{"formula": "trigonal Cs5Rb5Cd4Br18", "sg": "P-3m1, #164", "xc": "ML-r2SCAN+rVV10", "mean electron mass [m_e]": 0.45}
{"formula": "orthorhombic TiSbSe2O5", "sg": "P212121, #19", "xc": "ML-r2SCAN+rVV10", "mean electron mass [m_e]": 1.77}
{"formula": "Zn4Ta2O9", "sg": "P-1", "xc": "ML-r²SCAN", "mean electron mass [m_e]": 0.65}
{"formula": "triclinic C24H20Cd2Br2N12O2", "sg": "P-1, #2", "xc": "ML-r2SCAN+rVV10", "mean electron mass [m_e]": 7.0}
{"formula": "monoclinic CsInSe2", "sg": "C2/c, #15", "xc": "ML-r2SCAN+rVV10", "mean electron mass [m_e]": 0.28}
{"formula": "triclinic PbYClO6", "sg": "P-1, #2", "xc": "ML-r²SCAN", "mean electron mass [m_e]": 1.15}
{"formula": "K5GeAs3", "sg": "P1", "xc": "ML-r²SCAN", "mean electron mass [m_e]": 1.09}
{"formula": "monoclinic SnNbAsO6", "sg": "P21, #4", "xc": "ML-r2SCAN+rVV10, without spin-orbit coupling, over all directions", "mean electron mass [m_e]": 1.52}
{"formula": "orthorhombic Ba29MoO32", "sg": "Cmmm, #65", "xc": "ML-r²SCAN", "mean electron mass [m_e]": 1.33}
{"formula": "orthorhombic Cu2In3Nb(PO4)6", "sg": "Imm2, #44", "xc": "ML-r2SCAN+U", "mean electron mass [m_e]": 18.2}
{"formula": "triclinic NpAl2Br8Cl2", "sg": "P-1, #2", "xc": "ML-r2SCAN+rVV10", "mean electron mass [m_e]": 27.5}
{"formula": "monoclinic C9H25IN3NaO", "sg": "C2/m, #12", "xc": "ML-r2SCAN+rVV10", "mean electron mass [m_e]": 0.92}